Surrogate-model predictions for real and hypothetical materials (not calculations):

Calculations on a vacant P site (Va_P) in Ga8SbP7 [F-43m] (in the growth environment that most promotes this defect) with ML-r2SCAN with HSE06 band edges (remark: further charges may be stable) yield an E_form (EF at midgap) of 2.35 eV.

Calculations on S vacancy in Na3SbS4 [Pmn21] (in the growth that favours it most) with ML-r2SCAN with HSE06 band edges (remark: further charges may be stable) yield an E_form (EF at midgap) of 0.85 eV.

With ML-r2SCAN with HSE06 band edges, we obtain for a H interstitial defect (H_i) in ZnAg2SiS4 [Pmn2_1] (in the growth environment that most promotes this defect) (remark: further charges may be stable) an E_form (EF at midgap) of 1.74 eV.

With ML-r2SCAN with HSE06 band edges, we obtain for a substitutional F impurity at the O site (F_O) in benitoite-type BaSi4O9 (in the growth environment that most promotes this defect) (remark: further charges may be stable) an E_form (EF at midgap) of 0.77 eV.

With ML-r2SCAN with HSE06 band edges, we obtain for a substitutional O impurity at the H site (O_H) in Np2H4S [R-3m] (in the growth environment that most promotes this defect) (remark: further charges may be stable) an E_form (EF at midgap) of 0.80 eV.

Calculations on a native S interstitial (S_i) in ZnRa3S4O16 [Pm-3m] (in the growth environment that most promotes this defect) with ML-r2SCAN with HSE06 band edges (remark: further charges may be stable) yield an E_form (EF at midgap) of 4.56 eV.

Calculations on a H interstitial defect (H_i) in ZrTeS [P3m1] with an ML model of the study of a defect (r2SCAN+rVV10, against HSE06's band edges) (remark: further charges may be stable) yield a defect formation energy E_f (EF at midgap, most favorable chemical potentials) of 1.16 eV.

Calculations on a substitutional Cl impurity at the O site (Cl_O) in BiB2O4F [P3_2] (in the growth environment that most promotes this defect) with ML-r2SCAN with HSE06 band edges (remark: further charges may be stable) yield an E_form (EF at midgap) of 2.08 eV.

Calculations on Th on W's site in WO3 [P21/c] with an ML model of the study of a defect (r2SCAN, against HSE06's band edges) (remark: further charges may be stable) yield a defect formation energy E_f (EF at midgap, most favorable chemical potentials) of 3.84 eV.

Calculations on a substitutional P impurity at the S site (P_S) in Sc2S3 [P-1] (in the growth environment that most promotes this defect) with ML-r2SCAN with HSE06 band edges (remark: further charges may be stable) yield an E_form (EF at midgap) of 1.31 eV.

Calculations on C on N's site in Zn(N3)2 [P21/c] with an ML model of the study of a defect (r2SCAN+rVV10, against HSE06's band edges) (remark: further charges may be stable) yield a defect formation energy E_f (EF at midgap, most favorable chemical potentials) of 1.01 eV.

With ML-r2SCAN+rVV10 with HSE06 band edges, we obtain for a Li interstitial defect (Li_i) in BeBaTe2 [I-42d] (in the growth environment that most promotes this defect) (remark: further charges may be stable) an E_form (EF at midgap) of 0.82 eV.

With ML-r2SCAN+rVV10 with HSE06 band edges, we obtain for interstitial Sb in AgBaSb [P-6m2] (in the growth that favours it most) (remark: further charges may be stable) an E_form (EF at midgap) of 1.56 eV.

Calculations on a H interstitial defect (H_i) in Cd2Mg2TeSe3 [C2] (in the growth environment that most promotes this defect) with ML-r2SCAN+rVV10 with HSE06 band edges (remark: further charges may be stable) yield an E_form (EF at midgap) of 1.76 eV.

Calculations on a substitutional Fe impurity at the Si site (Fe_Si) in beta-Mg2Si (in the growth environment that most promotes this defect) with ML-r2SCAN with HSE06 band edges (remark: further charges may be stable) yield an E_form (EF at midgap) of 1.89 eV.

Calculations on a substitutional Al impurity at the Zr site (Al_Zr) in t-ZrO2 (in the growth environment that most promotes this defect) with ML-r2SCAN with HSE06 band edges (remark: further charges may be stable) yield an E_form (EF at midgap) of 0.71 eV.

With ML-r2SCAN with HSE06 band edges, we obtain for a substitutional Au impurity at the Bi site (Au_Bi) in Sn3Bi2O9 [P6_3/m] (in the growth environment that most promotes this defect) (remark: further charges may be stable) an E_form (EF at midgap) of 2.42 eV.

With ML-r2SCAN with HSE06 band edges, we obtain for a native S interstitial (S_i) in HgCu2SiTeS3 [Cm] (in the growth environment that most promotes this defect) (remark: further charges may be stable) an E_form (EF at midgap) of 2.05 eV.

Calculations on a substitutional Mg impurity at the La site (Mg_La) in GaLaO3 [Pnma] (in the growth environment that most promotes this defect) with ML-r2SCAN with HSE06 band edges (remark: further charges may be stable) yield an E_form (EF at midgap) of 1.13 eV.

Calculations on a substitutional Ni impurity at the Cu site (Ni_Cu) in CuBiOSe [P4/nmm] with an ML model of the study of a defect (r2SCAN, against HSE06's band edges) (remark: further charges may be stable) yield a defect formation energy E_f (EF at midgap, most favorable chemical potentials) of 0.54 eV.

With an ML model of the study of a defect (r2SCAN, against HSE06's band edges), we obtain for interstitial Br in TiO2 [I41/amd] (remark: further charges may be stable) a defect formation energy E_f (EF at midgap, most favorable chemical potentials) of 5.58 eV.

With an ML model of the study of a defect (r2SCAN, against HSE06's band edges), we obtain for Ti on Ta's site in Cu3TaSe2S2 [F-43m] (remark: further charges may be stable) a defect formation energy E_f (EF at midgap, most favorable chemical potentials) of -0.22 eV.

Calculations on a Te interstitial defect (Te_i) in In2ZnAg2S5 [Cm] with an ML model of the study of a defect (r2SCAN, against HSE06's band edges, with one trapped carrier's self-interaction removed) (remark: further charges may be stable) yield a defect formation energy E_f (EF at midgap, most favorable chemical potentials) of 2.04 eV.

Calculations on Sc on Ca's site in CaMg(CO3)2 [R-3] (in the growth that favours it most) with ML-r2SCAN with HSE06 band edges (remark: further charges may be stable) yield an E_form (EF at midgap) of 0.85 eV.